Machine-learning estimates, not calculations

{"formula": "HfO2", "sg": "Pca21", "case": "As on Hf's site next to Si on O's site", "xc": "surrogate DFT-HSE06", "remark": "shallow levels aren't counted", "E(+5/+7) - E_VBM [eV]": 1.34}
{"formula": "beta-Ga₂O₃", "case": "pair made of a missing Ga atom and a Mo-on-Ga substitution", "xc": "ML-DFT-HSE06", "remark": "shallow levels aren't counted", "E(−2/−1) - E_VBM [eV]": 2.91}
{"formula": "α-Al₂O₃", "sg": "R-3c", "case": "pair made of a missing O atom and a Li-on-Al substitution", "xc": "estimated DFT-HSE06", "association energy (isolated defects minus complex) for Li_Al[−2] + v_O[+2] ⇌ (Li_Al–v_O)[0] [eV]": 2.62}
{"formula": "3C-SiC", "sg": "F-43m", "case": "Al on Si's site next to Br on C's site", "xc": "ML-DFT-HSE06", "remark": "shallow levels aren't counted", "E(+1/+2) - E_VBM [eV]": 1.9}
{"formula": "bixbyite In₂O₃", "sg": "Ia-3", "case": "pair made of a Be-on-In substitution and a B-on-In substitution", "xc": "ML-DFT-HSE06", "association energy (isolated defects minus complex) for B_In[0] + Be_In[−1] ⇌ (B_In–Be_In)[−1] [eV]": 0.09}
{"formula": "α-quartz SiO2", "sg": "P3221", "case": "Ga on Si's site next to Na on Si's site", "xc": "surrogate DFT-HSE06", "association energy (isolated defects minus complex) for neutral defects [eV]": 2.12}
{"formula": "tetragonal ZrO₂", "case": "v_Zr-mediated Lu_Zr diffusion, q=-5", "xc": "ML-estimated DFT-r2SCAN", "migration barrier [eV]": 3.18}
{"formula": "quartz-type GeO₂", "case": "pair made of N in an interstitial position and a Li-on-Ge substitution", "xc": "surrogate DFT-HSE06", "remark": "shallow levels aren't counted", "E(−2/−1) - E_VBM [eV]": 3.66}
{"formula": "hexagonal BN", "case": "pair made of a missing N atom and a Ta-on-B substitution", "xc": "ML-DFT-HSE06", "association energy (isolated defects minus complex) for Ta_B[0] + v_N[0] ⇌ (Ta_B–v_N)[0] [eV]": 4.62}
{"formula": "diamond cubic Si", "sg": "Fd-3m", "case": "interstitial vanadium (V, which isn't a vacancy) next to interstitial vanadium (V, which isn't a vacancy)", "xc": "ML-estimated DFT-HSE06", "remark": "shallow levels aren't counted", "E(0/+1) - E_VBM [eV]": 0.73}
{"formula": "orthorhombic YF₃", "case": "interstitial Pd (Pdᵢ) diffusion, q=+2", "xc": "ML-DFT-HSE06", "migration barrier [eV]": 1.84}
{"formula": "wurtzite GaN", "case": "pair made of an Y-on-Ga substitution and a Fe-on-Ga substitution", "xc": "ML-predicted DFT-HSE06", "association energy (isolated defects minus complex) for Fe_Ga[0] + Y_Ga[0] ⇌ (Fe_Ga–Y_Ga)[0] [eV]": 0.07}